Machine-learning estimates, not calculations

Co2FeAl(110) [Fm-3m] covered by IrGe4(10-11) [P3121] by surrogate r²SCAN+rVV10 => separation work 2.7 J/m^2
Pm-3m ScRh3(110) on Pnnm InS(010) by surrogate r²SCAN+rVV10 (remark: this method failed a lab check: work of separation) => separation work 2.8 J/m^2
NdSe2(100) [P21/c] covered by BaMoO3(100) [Pm-3m] by surrogate r²SCAN+rVV10 (remark: this method failed a lab check: work of separation) => separation work 1.6 J/m^2
Li2CO3(001) with a Sb(0001) overlayer by surrogate r²SCAN+rVV10 (remark: this method failed a lab check: a work of adhesion's change between two substrates) => ideal work of separation (W_sep) 0.2 J/m^2